# Learned estimates of DFT results for materials that may not exist (not first-principles results)

WO₃(010)/Al(001) interface by ML-r2SCAN+rVV10 with HSE06 band edges -> n-type barrier height -0.13 eV
ZnF₂(110)/Pd(001) interface by ML-r2SCAN+rVV10 with HSE06 band edges -> n-type barrier height 1.85 eV
Zr(0001) on GeO2(101) (rutile structure) by ML-r2SCAN+rVV10 with HSE06 band edges -> n-type barrier height 0.43 eV
BaWO₄(001)/Cu(001) interface by ML-r2SCAN+rVV10 with HSE06 band edges -> n-type barrier height 1.86 eV